These calculated values have been blurred a little, so none is exact

| Crystal | Space group | Case | Method | Remark | Binding energy (positive if they attract) (v_Hf(-1) + H_i(+1) → v_Hf–H_i(0)) [eV] |
|---|---|---|---|---|---|
| o-hafnia | Pca2_1 | Hf vacancy next to interstitial H | approximate HSE06 | the host may rearrange around v_Hf–H_i(0); the host may rearrange around v_Hf(-1); v_Hf can rearrange into a lower defect | 1.91 |